These notes report only estimates from a machine-learned model of what the named methods would give, not calculations or measurements. Some random noise has been added.

Here the full dissociation energy (cost of separating the cluster into a vacancy and individual dopants, all neutral) for the GaCV complex in Si is given by ML-HSE06 as about 2.0 eV.
With ML-HSE06, the defect-pair binding energy (all species neutral, positive for attraction) for one H atom in an interstitial position next to the Pd_Si substitutional defect in SiGe, ordered as zinc blende (the real alloy is random) is 2.13 eV.
For the dopant-decorated vacancy Mg2NV in Ge, the ML-HSE06 total binding energy (neutral cluster relative to all its separate neutral parts, positive if bound) is 4.0 eV.
System: an extra Hf atom between lattice sites and Ge occupying one Si site in adjacent positions in the Si lattice; functional: ML-HSE06; defect binding energy (pair and separate parts all uncharged, positive means bound): 0.3 eV.
For the binding energy (cost of moving the two defects far apart, all species neutral) for one Cd atom in place of a host Ge atom in the first coordination shell of the Br_Si substitutional defect in SiGe (F-43m), the ML-HSE06 value is about 2.38 eV.
For a defect pair in SiGe, ordered as zinc blende (the real alloy is random) with the Ni_Si substitutional defect next to interstitial Ni (remark: all defects neutral), the ML-HSE06 defect-defect binding energy is 1.7 eV.
As for substitutional W on the Ge site and N at a site normally held by Ge side by side in SiGe, ordered as zinc blende (the real alloy is random), the neutral complex binding energy with ML-HSE06 comes out at 1.4 eV.
Going by ML-HSE06, the pair binding energy (neutral charge states, negative if unbound) for the first-neighbour pair formed by Ga substituting for Ge and Mg on the Ge sublattice in SiGe, ordered as zinc blende (the real alloy is random) should be 0.6 eV.
For a single Nb interstitial added to a single N3V defect in germanium, ML-HSE06 gives the sequential binding energy (energy with which the preformed neutral cluster holds one further neutral interstitial) as about 3.99 eV.
For the defect in Ge made by adding W at an interstitial site to a vacancy whose nearest neighbours include three Zn, the capture energy (drop in energy on adding one neutral interstitial to the neutral cluster) at the ML-HSE06 level of theory is 2.2 eV.
For a system consisting of SiGe, ordered as zinc blende (the real alloy is random) with Nb at a site normally held by Si sitting right next to C on the Ge sublattice (remark: all defects neutral), the ML-HSE06 defect-pair binding energy is 1.6 eV.
Evaluating the defect binding energy (pair and separate parts all uncharged, positive means bound) for the first-neighbour pair formed by an extra Ta atom between lattice sites and the Ti_i defect in Si (Fd-3m) with ML-HSE06 gives 1.11 eV.
The table lists the ML-HSE06 defect-defect binding energy for interstitial Pt and substitutional vanadium side by side in Si (Fd-3m) (remark: all defects neutral) as 1.2 eV.
Q: What is the ML-HSE06 attachment energy (one extra neutral interstitial joining a neutral cluster, positive if bound) for Mn at an interstitial site trapped by a cluster of three Se substituted next to a vacancy in germanium? A: 1.87 eV.
